crystal & space group & case & theory & ionization potential [eV] \\
\hline
Ba₂CuO₆Te(1 1 1) surface & P1̄ & from the bulk band edges & ML-r²SCAN & 4.31 \\
EuPO4 & I41/amd & (100) surface, from the bulk band edges & ML-r²SCAN & 7.55 \\
KGaH$_{4}$(110) slab & P4$_{2}$/nmc & from the bulk band edges & ML-HSE06 & 7.08 \\
LaAl$_{4}$GaCu$_{3}$O$_{13}$(310) slab & Im$\bar{3}$ & from the bulk band edges & ML-HSE06 & 7.05 \\
Sr$_{2}$ZnAl$_{2}$Si$_{3}$O$_{12}$(001) slab & P$\bar{1}$ & from the bulk band edges & ML-HSE06 & 7.40 \\
YVO$_{4}$(010) slab & P2/c & from the bulk band edges & ML-HSE06 & 8.58 \\
KBa$_{2}$HfTaO$_{7}$(102) slab & P4/nmm & from the bulk band edges & ML-HSE06 & 5.51 \\
Ag$_{3}$SbS$_{4}$(110) slab & I$\bar{4}$2m & from the bulk band edges & ML-HSE06 & 6.42 \\
Gd$_{2}$GeSe$_{2}$N$_{2}$(100) slab & C2/c & from the bulk band edges & ML-r²SCAN & 5.44 \\
Ba$_{4}$OI$_{6}$(10$\bar{1}$1) slab & P6$_{3}$mc & from the bulk band edges & ML-HSE06 & 6.45 \\
K$_{2}$NbTl$_{2}$VCu$_{2}$Te$_{8}$(100) slab & P2/c & from the bulk band edges & ML-HSE06 & 4.45 \\
K$_{3}$AlSe$_{3}$(111) slab & P2$_{1}$/c & from the bulk band edges & ML-r²SCAN & 4.00 \\
SrSe & Fm-3m & (100) surface, from the bulk band edges & ML-r2SCAN+rVV10 & 4.82 \\
Rb$_{8}$ZrMo$_{6}$O$_{24}$(20$\bar{1}$) slab & C2/m & from the bulk band edges & ML-r²SCAN & 6.37 \\
GaAs(21$\bar{3}$0) slab & P6$_{3}$mc & from the bulk band edges & ML-HSE06 & 5.19 \\
Sc$_{4}$NbO$_{8}$(10$\bar{1}$) slab & C2/m & from the bulk band edges & ML-HSE06 & 4.00 \\
K$_{2}$CO$_{3}$(11$\bar{1}$) slab & P2$_{1}$/m & from the bulk band edges & ML-HSE06 & 5.03 \\
MoSeS(0001) slab & P$\bar{3}$m1 & from the bulk band edges & ML-HSE06 & 5.46 \\
Cd5Te4Se & R3m & (11-20) surface, from the bulk band edges & ML-r2SCAN+rVV10 & 5.51 \\
Sr(NiO)$_{2}$(PO$_{4}$)$_{2}$(010) slab & Fdd2 & from the bulk band edges & ML-HSE06 & 8.40 \\
Y$_{2}$Lu$_{2}$CrN$_{6}$(11$\bar{2}$2) slab & P3m1 & from the bulk band edges & ML-HSE06 & 3.94 \\
B₂O₁₆S₄Zn(0 0 1) surface & P2₁2₁2₁ & from the bulk band edges & ML-r²SCAN & 9.99 \\
WO$_{3}$(110) slab & P2$_{1}$/c & from the bulk band edges & ML-HSE06 & 9.35 \\
HgN(010) slab & Pbca & from the bulk band edges & ML-r²SCAN & 4.95 \\